Surrogate-model predictions

* wurtzite GaN, C_Ga–Gaᵢ: estimated hybrid DFT (HSE06) binding energy for neutral defects (energy cost of separating the pair) 4.29 eV
* 3C-SiC [F-43m], P on Si's site next to Se on Si's site: estimated hybrid DFT (HSE06) binding energy for P_Si• + Se_Si• + 2 e⁻ -> (P_Si-Se_Si)× (energy cost of separating the pair) 0.08 eV